Calculated results with some random noise added

approximate HSE06 predicts that a nearest-neighbor pair of Si substituting for Al and Sc replacing an Al atom in wurtzite AlN [P63mc] has a 0/-1 ionization level above the VBM of 5.2 eV.